At the ML model of the study of a defect (r2SCAN, against HSE06's band edges, with one trapped carrier's self-interaction removed) level, In_Al in rhombohedral AlNdO3 (remark: further charges may be stable) shows an energy of formation of the defect with the Fermi energy at the gap centre, in the growth limit that favours it of 1.44 eV.

According to an ML model of the study of a defect (r2SCAN, against HSE06's band edges), interstitial Ne in Mg2AsN3 [Cmc21] (remark: further charges may be stable) has an energy of formation of the defect with the Fermi energy at the gap centre, in the growth limit that favours it of 3.58 eV.

According to ML-r2SCAN with HSE06 band edges, Cl_O in Cr3AlO6 [P-3m1, No. 164] (defect formation energy minimized over growth conditions) (remark: further charges may be stable) has a ΔH_f (E_F = E_VBM + E_g/2) of 2.24 eV.

According to ML-r2SCAN+rVV10 with HSE06 band edges, As on Sb's site in Ca5Zn2Sb6 [Pbam] (in the growth that favours it most) (remark: further charges may be stable) has a ΔH_f (E_F = E_VBM + E_g/2) of 0.03 eV.

At the ML-r2SCAN+rVV10 with HSE06 band edges level, Cd_Al in AlSb (defect formation energy minimized over growth conditions) (remark: further charges may be stable) shows a ΔH_f (E_F = E_VBM + E_g/2) of 0.09 eV.

According to ML-r2SCAN+rVV10 with HSE06 band edges, V_P in BiSnSr2P [P21/m, No. 11] (defect formation energy minimized over growth conditions) (remark: further charges may be stable) has a ΔH_f (E_F = E_VBM + E_g/2) of 0.68 eV.

At the ML-r2SCAN+rVV10 with HSE06 band edges level, H_S in Zn2P2S6 [C2/m, No. 12] (defect formation energy minimized over growth conditions) (remark: further charges may be stable) shows a ΔH_f (E_F = E_VBM + E_g/2) of 1.42 eV.

At the ML-r2SCAN with HSE06 band edges level, La_Ca in Ca3In2O6 [R-3c, No. 167] (defect formation energy minimized over growth conditions) (remark: further charges may be stable) shows a ΔH_f (E_F = E_VBM + E_g/2) of -0.53 eV.

According to ML-r2SCAN with HSE06 band edges, Dy on Ge's site in Be2Ge2As3P [C2] (in the growth that favours it most) (remark: further charges may be stable) has a ΔH_f (E_F = E_VBM + E_g/2) of 2.65 eV.

At the ML model of the study of a defect (r2SCAN, against HSE06's band edges, with one trapped carrier's self-interaction removed) level, Mg_In in AlIn2P3 [I-4m2, No. 119] (remark: further charges may be stable) shows an energy of formation of the defect with the Fermi energy at the gap centre, in the growth limit that favours it of 0.23 eV.

At the ML model of the study of a defect (r2SCAN, against HSE06's band edges) level, Al_Mg in ordered MgSn0.5Ge0.5P2 [I-4, No. 82] (remark: further charges may be stable) shows an energy of formation of the defect with the Fermi energy at the gap centre, in the growth limit that favours it of 0.32 eV.

According to ML-r2SCAN with HSE06 band edges, H_i in MgZn2GeSeS3 [Cm, No. 8] (defect formation energy minimized over growth conditions) (remark: further charges may be stable) has a ΔH_f (E_F = E_VBM + E_g/2) of 1.61 eV.

At the ML-r2SCAN with HSE06 band edges level, Pt_i in BeAg2SiSe4 [I-4, No. 82] (defect formation energy minimized over growth conditions) (remark: further charges may be stable) shows a ΔH_f (E_F = E_VBM + E_g/2) of 2.23 eV.

According to ML-r2SCAN with HSE06 band edges, V on Zn's site in Zn2VN3 [P-1] (in the growth that favours it most) (remark: further charges may be stable) has a ΔH_f (E_F = E_VBM + E_g/2) of 0.23 eV.

At the ML-r2SCAN with HSE06 band edges level, H_i in TaZn2N3 [Cmc21, No. 36] (defect formation energy minimized over growth conditions) (remark: further charges may be stable) shows a ΔH_f (E_F = E_VBM + E_g/2) of 1.02 eV.

According to ML-r2SCAN+rVV10 with HSE06 band edges, O_Cl in CdRbCl3 [Pnma, No. 62] (defect formation energy minimized over growth conditions) (remark: further charges may be stable) has a ΔH_f (E_F = E_VBM + E_g/2) of 1.42 eV.

At the ML-r2SCAN with HSE06 band edges level, V_Cd in BeCd3Te4 [P-43m, No. 215] (defect formation energy minimized over growth conditions) (remark: further charges may be stable) shows a ΔH_f (E_F = E_VBM + E_g/2) of 0.58 eV.

According to an ML model of the study of a defect (r2SCAN+rVV10, against HSE06's band edges), Fe_i in Ga2Ca3P4 [C2/c, No. 15] (remark: further charges may be stable) has an energy of formation of the defect with the Fermi energy at the gap centre, in the growth limit that favours it of 2.15 eV.

At the ML-r2SCAN with HSE06 band edges level, F_Se in Be2CdSe3 [Fdd2, No. 43] (defect formation energy minimized over growth conditions) (remark: further charges may be stable) shows a ΔH_f (E_F = E_VBM + E_g/2) of 1.85 eV.

At the ML model of the study of a defect (r2SCAN, against HSE06's band edges) level, H_i in SiC2N4 [Pn-3m, No. 224] (remark: further charges may be stable) shows an energy of formation of the defect with the Fermi energy at the gap centre, in the growth limit that favours it of 1.91 eV.

According to ML-r2SCAN with HSE06 band edges, V_Gd in Cu2GdTlF8 [I422, No. 97] (defect formation energy minimized over growth conditions) (remark: further charges may be stable) has a ΔH_f (E_F = E_VBM + E_g/2) of 1.59 eV.

At the ML-r2SCAN with HSE06 band edges level, Zn on Al's site in RuAl2 [Fddd] (in the growth that favours it most) (remark: further charges may be stable) shows a ΔH_f (E_F = E_VBM + E_g/2) of -0.08 eV.

At the ML-r2SCAN with HSE06 band edges level, O_S in Ti2Tb2O5S2 [I4/mmm, No. 139] (defect formation energy minimized over growth conditions) (remark: further charges may be stable) shows a ΔH_f (E_F = E_VBM + E_g/2) of 0.75 eV.

According to an ML model of the study of a defect (r2SCAN, against HSE06's band edges), Br_i in AlScO3 [R3c, No. 161] (remark: further charges may be stable) has an energy of formation of the defect with the Fermi energy at the gap centre, in the growth limit that favours it of 8.67 eV.